# A fitted model's guesses for possibly hypothetical materials (not first-principles results)

Within ML-r2SCAN, Ba6TaAs8 (Fm-3m) is found to have an ε″ (interband, 2 eV) of 5.68.
triclinic NbCd<sub>2</sub>Sb<sub>3</sub>Ru<sub>2</sub>O<sub>16</sub> (P-1) was studied in ML-r2SCAN+U and HSE06, where its wavenumber ν̃ of the most intense IR line equals 585 cm-1.
NaIn2OsO6 (P21/c) was studied in ML-r2SCAN shifted to the HSE06 gap, where its photon energy hν at the 1 per micron onset of direct absorption equals 2.34 eV.
Within ML-r2SCAN, tetragonal Y<sub>10</sub>Sn<sub>4</sub>P<sub>3</sub> (I4/mmm) is found to have a CIELAB lightness L* of 70.9.